Surrogate-model predictions

- cubic Mo3Ge (100)/tetragonal Sr4P2O (001): ML-estimated r²SCAN+rVV10 (remark: this method failed a lab check: work of separation) work of separation 2.24 J/m²
- tetragonal BaO2 (001)/tetragonal HgI2 (001): ML-estimated r²SCAN+rVV10 work of separation 0.3 J/m²
- tetragonal TaO2 (100)/cubic Rb2Se (110): ML-estimated r²SCAN+rVV10 (remark: this method failed a lab check: work of separation) work of separation 0.65 J/m²
- hexagonal Ru (10-11)/orthorhombic BaCO3 (101): ML-estimated r²SCAN+rVV10 (remark: this method failed a lab check: work of separation) work of separation 0.77 J/m²
- cubic Fe (110)/monoclinic NbTe2 (10-1): ML-estimated r²SCAN+rVV10 work of separation 1.76 J/m²
- NaCl-type HoS (100)/monoclinic Sb2AsS2 (20-1): ML-estimated r²SCAN+rVV10 (remark: this method failed a lab check: work of separation) work of separation 1.07 J/m²
- orthorhombic LiC (101)/trigonal SrZn2P2 (10-11): ML-estimated r²SCAN+rVV10 work of separation 0.85 J/m²
- CrB-type NiB (010)/rhombohedral NaInSe2 (10-14): ML-estimated r²SCAN+rVV10 (remark: this method failed a lab check: work of separation) work of separation 0.74 J/m²